A fitted model's guesses (not first-principles results).

We ran ML-r²SCAN with HSE06 band edges on substitutional F on the S site in arsenopyrite-type FeSbS (remark: further charges may be stable) and found that its ε(−/0) − Ev is 1.06 eV.
We ran ML-DFT-r2SCAN on a neutral O vacancy in Na2Mg30Zn8O39 (P4/mmm) (under oxygen-rich conditions) and found that its energy of formation is 5.20 eV.
We ran ML-DFT-r2SCAN on Ba2Er2Zn4In (P4/mbm) and found that its plasma energy is 3.04 eV.
When the HfO2–crystalline Hf3MoN4 interface is calculated with ML-DFT-r2SCAN (remark: a learned potential made the glass; this method failed a lab check), the effective work function is 3.70 eV.
When Mn on Zn's site in BeZnGe2As4 (I-4) is calculated with ML-r²SCAN with HSE06 band edges (remark: further charges may be stable), the ε(0/+) − Ev is 0.01 eV.
We ran ML-DFT-r2SCAN on In3SiCN3 (Pm) and found that its εs is 12.5.
When the (0001) NiPbMnMo4B7N7S8Cl6 surface (P3) is calculated with ML-r²SCAN+rVV10, the specific surface energy is 0.13 J/m².
When Mg2CdSe3 (Cc) is calculated with ML-r²SCAN and r²SCAN+rVV10, the high-frequency dielectric constant ε∞ is 4.84.